Formula & Space group & Theory & Direct optical absorption coefficient α at λ = 589 nm [per μm] \\
\hline
LiAg$_{2}$Bi$_{3}$Te$_{6}$ & C2/m & ML-r2SCAN shifted to the HSE06 gap & 68.1 \\
BaScBO$_{4}$ & P2$_{1}$/m & ML-r2SCAN shifted to the HSE06 gap & 0.0 \\
ZnCr$_{2}$ZrO$_{6}$ & R3 & ML-r2SCAN+U shifted to the HSE06 gap & 0.0 \\
Mn(H$_{3}$PO$_{4}$)$_{2}$(H$_{2}$PO$_{4}$)$_{2}$ & P-1 & ML-r2SCAN+U+rVV10 shifted to the HSE06 gap & 0.0 \\
YWN$_{3}$ & R3c & ML-r2SCAN shifted to the HSE06 gap & 0.0 \\
Ra$_{4}$ThMo$_{2}$O$_{12}$ & R-3m & ML-r2SCAN shifted to the HSE06 gap & 0.0 \\
Ni3PoO6 & R3 & ML-r2SCAN+U shifted to the HSE06 gap & 6.1 \\
Cs$_{4}$MgAs$_{2}$ & R-3m & ML-r2SCAN+rVV10 shifted to the HSE06 gap & 4.3 \\